These calculated values have been blurred a little, so none is exact

Calculations on a substitutional boron impurity at the silicon site paired with a substitutional nitrogen impurity at the oxygen site in alpha-quartz SiO2 with approximate HSE06 yield a (−1/−2) CTL above the VBM of 5.5 eV. Calculations on a substitutional scandium impurity at the hafnium site paired with a substitutional tungsten impurity at the hafnium site in ordered Hf0.5Zr0.5O2 (Pc) (ordered arrangement of the alloy atoms) with approximate HSE06 (remark: some electrons of Sc_Hf–W_Hf(-5) may be the host's own; some electrons of W_Hf(-4) may be the host's own) yield a binding energy (isolated defects minus complex) for (Sc_Hf-W_Hf)^-5 formed from Sc_Hf^-1 + W_Hf^-4 of -0.57 eV.